To the reader: each result here is what a machine-learned model estimates the named functional would give, not a calculation or measurement. Some random noise has been added.

The ML-estimated r2SCAN result for the best-site segregation energy (interface minus semiconductor interior) of one In atom in place of a host Si atom at the buried interface of C49-TiSi2-covered SiGe(001) (remark: an idealized interface) is -1.21 eV.
For the NbGe2/SiGe(110) heterointerface hosting substitutional Be on the Si site (remark: an idealized interface), the segregation energy per dopant atom expected from ML-estimated r2SCAN is about -0.9 eV.
Within ML-estimated r2SCAN, the interfacial dopant segregation energy for an interstitial Na atom at the interface of VSi2 (CrSi2 type) on Ge(110) (remark: an idealized interface) comes to -2.0 eV.
Within the ML-estimated r2SCAN approximation, the interfacial dopant segregation energy for a substitutional B atom at the interface that Ge(111) forms with Bi (remark: an idealized interface) takes the value about -0.19 eV.
